Properties predicted by machine learning for known or invented materials (not first-principles results).

Q: What does an ML model of a dielectric-dependent hybrid+SOC give for the NaTaxSb1−xO3 (x = 0.25)/LaGaO3 heterojunction, coherently strained to (001)-oriented PbTiO3 (remark: this method failed a lab check)?
A: The valence band lineup (NaTa0.25Sb0.75O3 measured from LaGaO3) is -0.56 eV.

Q: What does an ML model of a dielectric-dependent hybrid+SOC give for the KxNa1−xTaO3 (x = 0.5)/KTaO3 heterojunction, coherently strained to (001)-oriented K0.5Ag0.5NbO3 (remark: this method failed a lab check)?
A: The valence band lineup (K0.5Na0.5TaO3 measured from KTaO3) is 0.02 eV.

Q: What does an ML model of a dielectric-dependent hybrid+SOC give for the β-Al1.25In0.25Ga0.5O3/β-(AlxGa1−x)2O3 (x = 0.125) heterojunction, coherently strained to (010)-oriented β-Al0.75Ga1.25O3 (remark: this method failed a lab check)?
A: The valence band lineup (β-Al1.25In0.25Ga0.5O3 measured from β-Al0.25Ga1.75O3) is -0.16 eV.

Task: estimate the ML model of a dielectric-dependent hybrid+SOC result for the β-(AlxGa1−x)2O3 (x = 0.25)/β-(AlxGa1−x)2O3 (x = 0.625) heterojunction, coherently strained to (010)-oriented β-Al1.25In0.5Ga0.25O3 (remark: this method failed a lab check).
Answer: valence band lineup (β-Al0.5Ga1.5O3 measured from β-Al1.25Ga0.75O3) 0.16 eV

Q: What does an ML model of a dielectric-dependent hybrid+SOC give for the Ca0.5Pb0.5Zr0.5Hf0.5O3/KTaxNb1−xO3 (x = 0.5) heterojunction, coherently strained to (001)-oriented Ca0.5Pb0.5Zr0.5Hf0.5O3 (remark: this method failed a lab check)?
A: The valence band lineup (Ca0.5Pb0.5Zr0.5Hf0.5O3 measured from KTa0.5Nb0.5O3) is 0.83 eV.

Q: What does an ML model of a dielectric-dependent hybrid+SOC give for the Ca0.5Pb0.5Zr0.5Hf0.5O3/LaGaxY1−xO3 (x = 0.25) heterojunction, coherently strained to (001)-oriented LaInO3 (remark: this method failed a lab check)?
A: The valence band lineup (Ca0.5Pb0.5Zr0.5Hf0.5O3 measured from LaGa0.25Y0.75O3) is 0.87 eV.

Task: estimate the ML model of a dielectric-dependent hybrid+SOC result for the BaxPb1−xTiO3 (x = 0.5)/SrZrO3 heterojunction, coherently strained to (001)-oriented KTaO3 (remark: this method failed a lab check).
Answer: valence band lineup (Ba0.5Pb0.5TiO3 measured from SrZrO3) 1.33 eV

Task: estimate the ML model of a dielectric-dependent hybrid+SOC result for the LaYO3/BiLuO3 heterojunction, coherently strained to (001)-oriented KTaO3 (remark: this method failed a lab check).
Answer: valence band lineup (LaYO3 measured from BiLuO3) -1.00 eV

Q: What does an ML model of a dielectric-dependent hybrid+SOC give for SrHf0.75Ti0.25O3/Ca0.5Pb0.5Hf0.25Ge0.75O3 on SrHf0.25Ti0.75O3(001) (remark: this method failed a lab check)?
A: The valence band lineup (SrHf0.75Ti0.25O3 measured from Ca0.5Pb0.5Hf0.25Ge0.75O3) is -1.31 eV.

Q: What does an ML model of a dielectric-dependent hybrid+SOC give for β-AlIn0.25Ga0.75O3/β-Al1.25In0.5Ga0.25O3 on β-Al0.25Ga1.75O3(001) (remark: this method failed a lab check)?
A: The valence band lineup (β-AlIn0.25Ga0.75O3 measured from β-Al1.25In0.5Ga0.25O3) is -0.06 eV.

Task: estimate the ML model of a dielectric-dependent hybrid+SOC result for the PbZrxTi1−xO3 (x = 0.5)/LaGaxSc1−xO3 (x = 0.5) heterojunction, coherently strained to (001)-oriented SmScO3 (remark: this method failed a lab check).
Answer: valence band lineup (PbZr0.5Ti0.5O3 measured from LaGa0.5Sc0.5O3) 1.03 eV

Task: estimate the ML model of a dielectric-dependent hybrid+SOC result for the CaZrO3/SrSnO3 heterojunction, coherently strained to (001)-oriented KNbO3 (remark: this method failed a lab check).
Answer: valence band lineup (CaZrO3 measured from SrSnO3) 0.26 eV

Task: estimate the ML model of a dielectric-dependent hybrid+SOC result for PbHf0.75Sn0.25O3/SrSnO3 on LaSc0.5Lu0.5O3(001) (remark: this method failed a lab check).
Answer: valence band lineup (PbHf0.75Sn0.25O3 measured from SrSnO3) 1.18 eV

Task: estimate the ML model of a dielectric-dependent hybrid+SOC result for the β-Al1.25In0.25Ga0.5O3/β-(InxGa1−x)2O3 (x = 0.25) heterojunction, coherently strained to (−201)-oriented β-Al0.75In0.5Ga0.75O3 (remark: this method failed a lab check).
Answer: valence band lineup (β-Al1.25In0.25Ga0.5O3 measured from β-In0.5Ga1.5O3) -0.40 eV

Task: estimate the ML model of a dielectric-dependent hybrid+SOC result for the AgTaO3/BiAlxSc1−xO3 (x = 0.25) heterojunction, coherently strained to (001)-oriented PrAlO3 (remark: this method failed a lab check).
Answer: valence band lineup (AgTaO3 measured from BiAl0.25Sc0.75O3) -0.25 eV

Q: What does an ML model of a dielectric-dependent hybrid+SOC give for NaSbO3/KTaO3 on Ba0.5Sr0.5ZrO3(001) (remark: this method failed a lab check)?
A: The valence band lineup (NaSbO3 measured from KTaO3) is -0.26 eV.